Output of a DFT surrogate (not calculations)

Compound; Space group; Case; Theory; Remark; Result
BaCrHfO6; P21/m, monoclinic; -; ML-r²SCAN; -; effective mass of electrons 8.9 mₑ
BaHf(PO4)2; C2/m; (110) surface; an ML model of the study of adsorption in HSE06+D4 (starting from r2SCAN's structures); -; HSE06+D4 adsorption energy of fluorine 1.37 eV
Mg3HfO5; P63/mmc; -; ML-r²SCAN; -; formation energy -2.99 eV/atom
Ti2Ru3In2; R-3m, rhombohedral; -; ML-r²SCAN; -; bulk modulus 158 GPa
ScMg2Ag5; I4/mmm, tetragonal; migration of the Ag vacancy, path: the easiest; ML-r2SCAN on a learned potential's paths; -; E_m 0.55 eV
V(NH3)O2F; C2/c, monoclinic; -; ML-r2SCAN and HSE06; -; ε_∞ 3.06
Ba5Rh5Ge; P-6m2, hexagonal; -; ML-r²SCAN; -; formation energy -0.35 eV/atom
Cu2MoO5; C2/m, monoclinic; at 300 K; ML-r²SCAN; -; phonon thermal conductivity of the isotopically pure crystal 1.47 W/(m·K)
GeO2; P3121, trigonal; O-site F (F(O)), in the growth that favours it most; ML-r2SCAN with HSE06 band edges; further charges may be stable; formation energy for E_F in the middle of the band gap 0.19 eV
MgInAlSe4; I-4, tetragonal; Se-site Cl (Cl(Se)); ML-r2SCAN with HSE06 band edges; further charges may be stable; (0/−) CTL above the VBM 2.36 eV
InAs(001) with a ZrRu2 overlayer; -; -; ML-r2SCAN with HSE06 band edges; this method failed a lab check; n-type barrier height -0.41 eV
amorphous HfO2-SiO2-Al2O3 (molar ratio 58.9:35.8:5.3); -; -; ML-r2SCAN+rVV10; a learned potential made the glass; formation energy -3.38 eV/atom
In3Ir2Ga; P21/c, monoclinic; -; ML-r²SCAN; -; plasma energy ħω_p 3.19 eV
Yb3Pd4; R-3, rhombohedral; -; ML-r²SCAN; -; plasma energy ħω_p 2.24 eV
FePtSb6; C2/m, monoclinic; Sb hopping between interstitial positions, path: the easiest; ML-r2SCAN+rVV10 on a learned potential's paths; -; E_m 1.03 eV
β-(InxGa1−x)2O3 (x = 0.125)/β-(AlxGa1−x)2O3 (x = 0.375) interface on β-Al1.5In0.5O3(010); -; -; an ML model of a dielectric-dependent hybrid + spin-orbit coupling; this method failed a lab check; valence band step from the second layer to the first layer -0.06 eV